According to ML-DFT-r2SCAN, the (101) facet of Ta3Tc2 (I4/mmm, No. 139) has a work function φ of 3.98 eV.
According to ML-r2SCAN with HSE06's shift, a-Nb-Ca-Hf-O (cation ratio Nb:Ca:Hf = 52:37:11) (remark: a learned potential made the glass; this method failed a lab check) has an estimated Tauc gap of 4.55 eV.
At the ML-DFT-r2SCAN level, the ZrO2–IrCo interface (remark: a learned potential made the glass; this method failed a lab check) shows a Φm,eff of 4.72 eV.
According to ML-DFT-r2SCAN, Ca4Zn3 (R-3m, No. 166) has a plasma frequency ωp of 3.70 eV.
According to ML-r2SCAN+rVV10, C14H26CoN6 (P-1, No. 2) has a B0 of 12.8 GPa.
At the ML-rev-vdW-DF2 level, K2Y2Al3 (R-3m, No. 166) shows a formation energy per atom of -0.13 eV atom⁻¹.
At the ML-DFT-r2SCAN level, Sc2ZnPdSe2 (P213, No. 198) shows a B0 of 85 GPa.
According to ML-DFT-r2SCAN, Rh2Sn9 (P21/c, No. 14) has a plasma frequency ωp of 3.19 eV.